Wherever a method is named below, the value is a machine-learned estimate of what it would give, not a calculation or measurement. Some random noise has been added.

Note that the estimated HSE06 hybrid DFT binding energy (positive if they attract) (between neutral defects) for the sulfur–fluorine complex (S(O)–F(i)) in HZO (HfZrO4) (No. 7, ordered alloy) is 0.08 eV.
The relaxed separation energy per unit area that estimated r2SCAN+rVV10 assigns to a film of Al(111) on B-terminated TaB2(0001) with B at 10.4 atoms per nm² at the interface (remark: this method has passed no lab check, and failed one on pairs that react) is 2.4 J/m^2.
Note on a platinum interstitial neighboring a carbon-for-silicon substitution in zincblende Si0.5Ge0.5 (F-43m, an ordered alloy): binding energy for neutral pair from neutral constituents (energy released on pairing) with estimated HSE06 hybrid DFT is about 0.27 eV.
For reference, the estimated r2SCAN meta-GGA relaxed work of separation for an overlayer of NiAl(110) on YF3(010) with B at an areal density of 9.6 nm^-2 at the buried interface (remark: not checked against measurements) is about 0.08 J/m^2.
Estimated HSE06 hybrid DFT predicts the binding energy of the complex (neutral pair from neutral constituents, positive if bound) for Au on Ce's site next to Mn on Ce's site in ceria (CeO2) (Fm-3m) to be 0.9 eV.
Q: What is the estimated HSE06 hybrid DFT neutral-interstitial binding energy for the Co_i defect attached to a complex of one vacancy and three C on adjoining lattice sites in diamond cubic Si? A: about 2.0 eV.
For the relaxed separation energy per unit area of Ta(110) on MoSi2(001) with F impurities at 6.5e14 cm⁻² where the two meet (remark: this method has passed no lab check, and failed one on pairs that react), estimated r2SCAN+rVV10 yields about 1.3 J/m^2.
Applied to a vacancy with one In and two P on neighbouring lattice sites in diamond-cubic Ge (Fd-3m), estimated HSE06 hybrid DFT gives the total association energy (energy released when the vacancy and all dopants come together, all species neutral) as 4.1 eV.
For the complex binding energy for neutral defects (energy cost of separating the pair) of a pair made of an Ag substitutional on Ce and the F interstitial in ceria (CeO2) (No. 225), estimated HSE06 hybrid DFT yields about 0.78 eV.
Checked the estimated HSE06 hybrid DFT complex binding energy (neutral pair from neutral constituents, energy released on pairing) for a Sn–Cl defect pair (Sn_Zn–Cl_i) in zinc-blende ZnSe and got 2.7 eV.
At the estimated r2SCAN meta-GGA level, the bulk-to-interface segregation energy for an extra Zn atom between lattice sites at the VN/Si(001) interface (remark: an idealized interface) is about -1.4 eV.
At the estimated r2SCAN meta-GGA level, the segregation energy for one Bi atom in place of a host Ge atom at an interface site in the Y2Au/Ge(001) stack (remark: an idealized interface) is -1.7 eV.
